ML-r2SCAN+rVV10 gives C$_{2}$H$_{6}$MnO$_{6}$P$_{2}$ (space group P-1) a hole mass of 21.4 m_e. ML-r2SCAN predicts that orthorhombic CaPtH4 (space group Immm) has a hole mass of 0.55 m_e. ML-r2SCAN+rVV10 predicts that BaNd$_{2}$S$_{4}$ (space group P6$_{3}$mc) has a hole mass of 1.16 m_e. ML-r2SCAN+rVV10 predicts that LaAgZnAs2 (space group P3) has a hole mass of 0.38 m_e. ML-r2SCAN gives Ba$_{2}$WO$_{2}$N$_{2}$ (space group Pnma) a hole mass of 3.01 m_e. ML-r2SCAN+rVV10 gives PbSbTeSeI (space group Pnma) a hole mass of 0.72 m_e. ML-r2SCAN gives K$_{2}$Sn$_{2}$Ti$_{2}$O$_{7}$ (space group P-3m1) a hole mass of 1.27 m_e. ML-r2SCAN+rVV10 gives Cs$_{2}$La$_{2}$CeO$_{6}$ (space group Cmmm) a hole mass of 2.47 m_e. ML-r2SCAN+rVV10 gives BaScBr3 (space group R-3) a hole mass of 5.2 m_e. ML-r2SCAN predicts that Tl2La4O4Te3 (space group I4/mmm) has a hole mass of 0.47 m_e. ML-r2SCAN predicts that AgMgInMo3Se12 (space group P-1) has a hole mass of 2.63 m_e. ML-r2SCAN+U+rVV10 predicts that ZnMoCl$_{6}$ (space group P31m) has a hole mass of 4.7 m_e. ML-r2SCAN+rVV10 predicts that C12H9CdCl2O3 (space group P-1) has a hole mass of 7.1 m_e. ML-r2SCAN+rVV10 predicts that RaBaSe2 (space group I-42m) has a hole mass of 0.94 m_e. ML-r2SCAN gives Ba$_{3}$Ca$_{2}$(PO$_{4}$)$_{3}$F (space group P6$_{3}$/m) a hole mass of 10.4 m_e. ML-r2SCAN+U gives YLaCrTaO$_{6}$ (space group Pc) a hole mass of 4.7 m_e.